Surrogate-model predictions

1. HfZrO4 (Pc), Be on Hf's site next to Sc on Zr's site, an ordered alloy: ML-estimated HSE binding energy of the complex for Be_Hf′′ + Sc_Zr′ -> (Be_Hf-Sc_Zr)′′′ (positive means attraction) -0.16 eV
2. rutile TiO2, defect pair of a Cl substitutional on O and a C substitutional on Ti: ML-predicted HSE binding energy of the complex for Fermi level at the host's own trapped hole's level (positive means attraction) 1.56 eV
3. monoclinic HfO2 (P21/c), Si on O's site next to W on Hf's site: ML-HSE binding energy of the complex for Si_O^•••• + W_Hf^•• -> (Si_O-W_Hf)^•••••• (positive means attraction) -0.76 eV
4. C (#227), defect pair of a substitutional Sr dopant and a substitutional S dopant: estimated HSE binding energy of the complex for S_C^× + Sr_C′′ -> (S_C-Sr_C)′′ (positive means attraction) 2.21 eV